Estimates from a network trained on simulations for real and hypothetical materials.

formula & space group & functional & imaginary part of the interband dielectric function at 0.75 eV \\
\hline
orthorhombic Y$_6$Ru$_2$Ag intermetallic & Immm & ML-r²SCAN & 45 \\
tetragonal Ta$_3$Co intermetallic & P4/mmm & ML-r²SCAN & 53 \\